Output of a DFT surrogate

formula	symmetry	method	remark	estimated band-gap energy [eV]
ZrTi$_{2}$O$_{6}$	#65	ML-HSE	-	3.54
C$_{13}$H$_{10}$Cl$_{2}$N$_{2}$O	#15	ML-GW (G₀W₀@r2SCAN)	-	5.24
BeGeAsP	#24	ML-HSE	-	1.31
Y$_{2}$Pu$_{4}$Zr$_{3}$O$_{17}$	#4	ML-HSE	-	2.87
K$_{4}$(NaH$_{2}$)(OH)$_{2}$F$_{5}$	#6	ML-HSE	-	6.71
LiSrN	#62	ML-G0W0 with spin-orbit coupling	-	1.94
Ba$_{2}$Tb$_{2}$Cu$_{2}$Zr$_{2}$O$_{11}$	#123	ML-HSE	4f levels left out	2.80
K$_{3}$Rb$_{3}$In$_{2}$Sb$_{4}$	#14	ML-HSE	-	1.23
Ra$_{2}$PoCu$_{4}$Se$_{8}$	#65	ML-HSE	-	0.00
K$_{4}$Na$_{4}$ZrVSe$_{10}$	#15	ML-GW (G₀W₀@HSE06)	-	2.04
V$_{2}$(AsO$_{4}$)$_{3}$	#2	ML-HSE	-	2.44
RbAu(SeO$_{4}$)$_{2}$	#12	ML-HSE	-	3.12
ordered Cd$_{0.2}$Zn$_{0.8}$S	#44	ML-HSE	-	2.96
Zn$_{2}$BO$_{2}$N	#160	ML-HSE	-	3.45
Ba$_{4}$Pa$_{6}$Se$_{19}$	#197	ML-HSE	-	1.40
RaRe2O8	P-3m1	ML-HSEsol	-	5.70
MgInF$_{3}$	#160	ML-HSE	-	3.70
FrCuCdSiTe4	P-1	ML-HSE	-	1.90
KNa3Ga4Te6	C2/m	ML-HSE	-	1.67
Ag$_{3}$RuAu$_{2}$F$_{6}$	#12	ML-HSE	-	0.00
Cu$_{4}$S$_{3}$Cl	#31	ML-HSE	-	0.00
disodium peroxide (Na$_{2}$O$_{2}$)	#136	ML-HSE	-	4.13
C$_{14}$H$_{10}$BrN$_{3}$	#9	ML-HSE	-	3.42
SrMg$_{2}$Al$_{2}$N$_{4}$	#8	ML-HSE	-	3.76